## orthorhombic Al2CaF2O8Sr5 (Fmm2, orthorhombic)
ML-DFT-r2SCAN results
hole mass: 2.20 m₀

## K0.5Ag0.5NbO3/PbZr0.25Sn0.75O3 heterojunction grown on PrScO3(001)
an ML model of a dielectric-dependent hybrid + spin-orbit coupling results
remark: this method failed a lab check
barrier height for electrons going from K0.5Ag0.5NbO3 to PbZr0.25Sn0.75O3: 0.95 eV

## scandium in hexagonal close-packed cobalt at 400 K
ML-DFT-r2SCAN results
GB segregation free energy: -0.76 eV

## trigonal CaILuO6 (P-31c, trigonal)
ML-DFT-r2SCAN results
modulus of elasticity in shear: 50 GPa

## cubic GeMg6O8 (Fm-3m, cubic)
ML-DFT-HSE06 results
ε(0): 8.8

## rhombohedral I6NbTl2 (R-3, rhombohedral)
ML-r²SCAN+rVV10 results
hole mass: 1.79 m₀

## Ti2WAs2 (P2)
ML-DFT-r2SCAN results
E_f: -0.68 eV/atom

## orthorhombic CCa2O4 (Pnma, orthorhombic)
ML-DFT-r2SCAN results
E_f: -2.73 eV/atom